Approximate values: calculated results with some random noise added.

This section concerns boron substituted for gallium or indium at the interface between In0.5Ga0.5P and the GaAs(001) substrate (areal density 1.56 × 10¹⁴ cm⁻²), whose impurity segregation energy (interface minus bulk In0.5Ga0.5P) in approximate HSE06 hybrid DFT is about -0.1 eV.
We report the approximate HSE06 hybrid DFT metastable (2+/1+) CTL above the VBM for the Mg–vacancy complex (Mg_Ga–V_As) in gallium arsenide as about -0.21 eV.
As for the C–N complex (C_S–N_S) in 2H-tungsten disulfide (P6_3/mmc), the pairing energy (isolated defects minus complex) for neutral defects with approximate HSE06 hybrid DFT comes out at about 0.6 eV.
Density functional theory with approximate r²SCAN+rVV10 with HSE06 band edges puts the Schottky barrier Φp for Cu (100) deposited on NdScO3 (101) (remark: this method failed a lab check: a barrier's change between two metals on one substrate; 4f levels left out) at 2.9 eV.
We report the approximate HSE06 hybrid DFT pairing energy (isolated defects minus complex) for neutral defects for the Ga–Sb complex (Ga_Ge–Sb_Ge) in rutile germania (P4_2/mnm) as 4.04 eV.
